NiMn2N2 (C2/m), (100) surface; ML-r2SCAN; WF 4.24 eV
TlRh2 (P63/mmc), (10-11) surface; ML-r2SCAN; WF 4.31 eV